Estimated by a model fitted to DFT

With surrogate HSE06, we obtain for Zr_{Ga}-Zr_{Ga} in gallium(III) arsenide a binding energy of the complex (> 0 is attractive) for neutral defects of -0.08 eV.
Calculations on S on O's site next to interstitial Li in hexagonal La2O3 (space group P-3m1) with ML-predicted HSE06 yield a binding energy of the complex (> 0 is attractive) for S_{O}⁺² + Li_{i}⁺¹ -> (S_{O}-Li_{i})⁺³ of -0.08 eV.
Calculations on In_{Al}-Ca_{La} in rhombohedral lanthanum aluminum oxide (space group R-3c, #167) with ML-estimated HSE06 yield a binding energy of the complex (> 0 is attractive) for neutral defects of 0.17 eV.
With ML-predicted HSE06, we obtain for Ta_{Ga}-Cd_{Ga} in IGZO (space group P2/m, #10) (alloy in an ordered configuration) a binding energy of the complex (> 0 is attractive) for Cd_{Ga}⁻¹ + Ta_{Ga}⁺² -> (Cd_{Ga}-Ta_{Ga})⁺¹ of 0.88 eV.
Calculations on N_{O}-Cu_{Ge} in quartz-type germanium oxide with ML-HSE06 yield a binding energy of the complex (> 0 is attractive) for Cu_{Ge}⁺¹ + N_{O}⁺² -> (Cu_{Ge}-N_{O})⁺³ of 3.53 eV.
Calculations on Si_{Cd}-Al_{Cd} in cadmium telluride with ML-predicted HSE06 yield a binding energy of the complex (> 0 is attractive) for neutral defects of 0.2 eV.
With ML-predicted HSE06, we obtain for Li_{i}-C_{i} in silicon a binding energy of the complex (> 0 is attractive) for C_{i}⁻¹ + Li_{i}⁺¹ + e⁻ -> (C_{i}-Li_{i})⁻¹ of 1.3 eV.
Calculations on Li_{i}-Cu_{Si} in alpha-quartz silicon dioxide (space group P3_221, #154) with ML-estimated HSE06 yield a binding energy of the complex (> 0 is attractive) for p-type limit, EF = Ev of 0.36 eV.
Calculations on Al on Ti's site next to La on Ti's site in anatase TiO2 (space group I41/amd) with surrogate HSE06 yield a binding energy of the complex (> 0 is attractive) for Al_{Ti}⁻¹ + La_{Ti}⁻¹ -> (Al_{Ti}-La_{Ti})⁻² of 0.07 eV.
Calculations on O_{Ga}-Li_{Ga} in beta-gallia with ML-HSE06 yield a binding energy of the complex (> 0 is attractive) for Li_{Ga}⁻¹ + O_{Ga}⁺¹ -> (Li_{Ga}-O_{Ga})⁰ of 1.86 eV.
With ML-estimated HSE06, we obtain for Al on Sc's site next to Hf on Sc's site in cubic Sc2O3 (space group Ia-3) a binding energy of the complex (> 0 is attractive) for Al_{Sc}⁰ + Hf_{Sc}⁻¹ -> (Al_{Sc}-Hf_{Sc})⁻¹ of 0.24 eV.
With ML-predicted HSE06, we obtain for Sb on Ga's site next to a vacancy of N in wurtzite GaN (space group P63mc) a binding energy of the complex (> 0 is attractive) for neutral defects of 2.56 eV.
With ML-predicted HSE06, we obtain for Y on Hf's site next to interstitial Fe in monoclinic HfO2 (space group P21/c) a binding energy of the complex (> 0 is attractive) for n-type limit, EF = Ec of -0.12 eV.
Calculations on B on C's site next to Cr on C's site in 3C-SiC (space group F-43m) with ML-HSE06 yield a binding energy of the complex (> 0 is attractive) for B_{C}⁻¹ + Cr_{C}⁺² -> (B_{C}-Cr_{C})⁺¹ of 1.22 eV.
Calculations on C_{i}-Lu_{Al} in alpha-aluminium oxide (space group R-3c, #167) with ML-HSE06 yield a binding energy of the complex (> 0 is attractive) for Lu_{Al}⁰ + C_{i}⁺¹ -> (Lu_{Al}-C_{i})⁺¹ of 0.35 eV.
With estimated HSE06, we obtain for Y_{Ga}-Be_{Ga} in gallium(III) phosphide a binding energy of the complex (> 0 is attractive) for neutral defects of 0.15 eV.
Calculations on Si_{Ge}-In_{Ge} in germanium with ML-predicted HSE06 yield a binding energy of the complex (> 0 is attractive) for In_{Ge}⁻¹ + Si_{Ge}⁰ -> (In_{Ge}-Si_{Ge})⁻¹ of 0 eV.
With ML-HSE06, we obtain for H_{i}-Li_{B} in h-boron nitride (space group P6_3/mmc, #194) a binding energy of the complex (> 0 is attractive) for EF = Ev + Eg/2 of 4.76 eV.
With ML-estimated HSE06, we obtain for Na on C's site next to interstitial C in C (space group Fd-3m) a binding energy of the complex (> 0 is attractive) for Na_{C}⁰ + C_{i}⁰ -> (Na_{C}-C_{i})⁰ of 5.88 eV.
With ML-HSE06, we obtain for interstitial F next to interstitial vanadium (V, which isn't a vacancy) in rutile SnO2 (space group P42/mnm) a binding energy of the complex (> 0 is attractive) for F_{i}⁻¹ + vanadium_{i}⁺² -> (F_{i}-vanadium_{i})⁺¹ of 1.23 eV.
Calculations on Si_{N}-C_{N} in aluminum nitride with ML-HSE06 yield a binding energy of the complex (> 0 is attractive) for neutral defects of 2.13 eV.
With ML-estimated HSE06, we obtain for B on Zr's site next to Sr on Hf's site in HfZrO4 (space group Pc) (an ordered alloy) a binding energy of the complex (> 0 is attractive) for B_{Zr}⁻¹ + Sr_{Hf}⁻² -> (B_{Zr}-Sr_{Hf})⁻³ of 0.53 eV.
With surrogate HSE06, we obtain for Ga_{Se}-Cl_{Se} in 2H-tungsten diselenide a binding energy of the complex (> 0 is attractive) for Cl_{Se}⁺¹ + Ga_{Se}⁻² -> (Cl_{Se}-Ga_{Se})⁻¹ of 1.12 eV.
Calculations on Ca_{Ce}-Al_{Ce} in fluorite cerium(IV) oxide with estimated HSE06 yield a binding energy of the complex (> 0 is attractive) for neutral defects of 1.17 eV.